Formula; Symmetry; System; Theory; Remark; Result
Zr3In16Co3Si9C2; #156; -; ML-r2SCAN+rVV10; -; compression modulus 85 GPa
KSe6O3NbH2Br2; #2; migration of the K interstitial, ion charge: 1, path: the easiest; ML-r2SCAN+rVV10 on a learned potential's paths; -; migration energy 0.37 eV
SmYSi4; #164; -; ML-DFT-r2SCAN; -; compression modulus 89 GPa
YGeSbO5; Pbca; (111) surface; ML-DFT-r2SCAN; -; surface energy σ 0.87 J m-2
ScPd4CuGa2; #123; -; ML-DFT-r2SCAN; -; bare plasma frequency ω_pl 5.30 eV
PbTiO3/BaTiO3 heterojunction, strained to Ca0.5Pb0.5SnO3 (001); -; -; an ML model of a dielectric-dependent hybrid+SOC; this method failed a lab check; valence band step from BaTiO3 to PbTiO3 0.83 eV
Sr2GaNbO6; #87; Si_Ga, in the growth regime where the defect forms most readily; ML-r2SCAN with HSE06 band edges; further charges may be stable; ΔH_f (E_F = E_VBM + E_g/2) 0.16 eV
Rb2LiNbS4; #70; (011) face, from the bulk band edges; ML-r2SCAN+rVV10; -; valence band maximum below the vacuum level 5.01 eV